ML estimates for known or invented materials (not calculations).

[ML-r²SCAN+rVV10 with HSE06 band edges] tetragonal Ca4Sb2O(001)/monoclinic HfO2(11-1) junction: valence band offset (Ca4Sb2O relative to HfO2) = 4.18 eV
[ML-r²SCAN+rVV10 with HSE06 band edges] tetragonal Cu2S(102)/hexagonal CdSe(10-10) junction: valence band offset (Cu2S relative to CdSe) = 0.54 eV
[ML-r²SCAN+rVV10 with HSE06 band edges] orthorhombic MoO3(100)/hexagonal ZnO(0001)A junction: valence band offset (MoO3 relative to ZnO) = -1.47 eV
[ML-r²SCAN+rVV10 with HSE06 band edges] P-62m CaP(10-10) on P-4m2 AlInAs2(100) [zincblende (110)]: valence band offset (CaP relative to AlInAs2) = 0.32 eV
[ML-r²SCAN+rVV10 with HSE06 band edges] trigonal InSiTe3(0001)/rhombohedral CaUO4(01-12) junction: valence band offset (InSiTe3 relative to CaUO4) = 1.84 eV
[ML-r²SCAN+rVV10 with HSE06 band edges] rhombohedral Ba2BiSbO6(11-20)/SiC(110) [F-43m] junction: valence band offset (Ba2BiSbO6 relative to SiC) = -0.23 eV
[ML-r²SCAN+rVV10 with HSE06 band edges] Pn-3m Ag2O(100) on Pm-3m ScF3(110), fit 2: valence band offset (Ag2O relative to ScF3) = 4.48 eV
[ML-r²SCAN+rVV10 with HSE06 band edges] cubic SrCl2(110)/hexagonal CrSi2(10-10) junction: valence band offset (SrCl2 relative to CrSi2) = -4.22 eV
[ML-r²SCAN+rVV10 with HSE06 band edges] cubic KBr(100)/cubic SrF2(110) junction: valence band offset (KBr relative to SrF2) = 2.75 eV
[ML-r²SCAN+rVV10 with HSE06 band edges] Fm-3m CdF2(110) on F-43m GaAs(100), fit 2: valence band offset (CdF2 relative to GaAs) = -4.78 eV
[ML-r²SCAN+rVV10 with HSE06 band edges] orthorhombic Ca2Si(001)/rhombohedral IrF3(0001) junction: valence band offset (Ca2Si relative to IrF3) = 1.79 eV
[ML-r²SCAN+rVV10 with HSE06 band edges] cubic RbH(100)/tetragonal Ba2OTe(001) junction, fit 2: valence band offset (RbH relative to Ba2OTe) = -0.60 eV
[ML-r²SCAN+rVV10 with HSE06 band edges] trigonal Te(10-10)/monoclinic HfO2(111) junction: valence band offset (Te relative to HfO2) = 3.00 eV
[ML-r²SCAN+rVV10 with HSE06 band edges] P63mc GaN(10-10) on Fm-3m SnTe(100): valence band offset (GaN relative to SnTe) = -2.36 eV
[ML-r²SCAN+rVV10 with HSE06 band edges] cubic SrS(100)/tetragonal SrO2(001) junction: valence band offset (SrS relative to SrO2) = 1.03 eV
[ML-r²SCAN+rVV10 with HSE06 band edges] cubic InSb(110)/cubic Ge(111) junction, fit 2: valence band offset (InSb relative to Ge) = -0.30 eV
[ML-r²SCAN+rVV10 with HSE06 band edges] trigonal PtS2(0001)/cubic YNiBi(110) junction: valence band offset (PtS2 relative to YNiBi) = -0.57 eV
[ML-r²SCAN+rVV10 with HSE06 band edges] orthorhombic BaPdS2(110)/tetragonal Ba4Sb2O(001) junction: valence band offset (BaPdS2 relative to Ba4Sb2O) = -1.13 eV
[ML-r²SCAN+rVV10 with HSE06 band edges] half-Heusler YNiSb(110)/tetragonal NiF2(100) junction: valence band offset (YNiSb relative to NiF2) = 3.79 eV
[ML-r²SCAN+rVV10 with HSE06 band edges] cubic SrF2(111)/tetragonal BaWO4(001) junction: valence band offset (SrF2 relative to BaWO4) = -1.55 eV
[ML-r²SCAN+rVV10 with HSE06 band edges] cubic KBr(100)/orthorhombic CaBr2(100) junction: valence band offset (KBr relative to CaBr2) = 0.62 eV
[ML-r²SCAN+rVV10 with HSE06 band edges] rhombohedral MgTiO3(01-12)/cubic KCl(100) junction: valence band offset (MgTiO3 relative to KCl) = 0.70 eV
[ML-r²SCAN+rVV10 with HSE06 band edges] C2/c Y2SiO5(11-1) on R-3m Sr3V2O8(01-12): valence band offset (Y2SiO5 relative to Sr3V2O8) = 0.19 eV
[ML-r²SCAN+rVV10 with HSE06 band edges] Fm-3m SrS(100) on I-42d CaGeN2(001): valence band offset (SrS relative to CaGeN2) = -0.50 eV
[ML-r²SCAN+rVV10 with HSE06 band edges] tetragonal CdSnP2(101)/orthorhombic Sr2Nb2O7(010) junction: valence band offset (CdSnP2 relative to Sr2Nb2O7) = 3.00 eV
[ML-r²SCAN+rVV10 with HSE06 band edges] Cmc21 Cs2Se3(010) on F-43m GaAs(110), fit 4: valence band offset (Cs2Se3 relative to GaAs) = 0.26 eV
[ML-r²SCAN+rVV10 with HSE06 band edges] cubic NaCl(110)/orthorhombic Bi2S3(100) junction: valence band offset (NaCl relative to Bi2S3) = -1.72 eV
[ML-r²SCAN+rVV10 with HSE06 band edges] R-3m Ba3Nb2O8(0001) on Fm-3m BaF2(111): valence band offset (Ba3Nb2O8 relative to BaF2) = 2.49 eV
[ML-r²SCAN+rVV10 with HSE06 band edges] rhombohedral MgTiO3(0001)/rhombohedral NdAlO3(11-20) junction (remark: 4f levels left out): valence band offset (MgTiO3 relative to NdAlO3) = -0.32 eV
[ML-r²SCAN+rVV10 with HSE06 band edges] cubic GaP(110)/tetragonal K2HgO2(001) junction: valence band offset (GaP relative to K2HgO2) = -0.95 eV
[ML-r²SCAN+rVV10 with HSE06 band edges] rhombohedral KTbS2(10-11)/zinc-blende ZnTe(100) junction (remark: 4f levels left out): valence band offset (KTbS2 relative to ZnTe) = -1.57 eV
[ML-r²SCAN+rVV10 with HSE06 band edges] β-TeO3(01-12)/tetragonal AlInP2(100) [zincblende (110)] junction: valence band offset (TeO3 relative to AlInP2) = -2.41 eV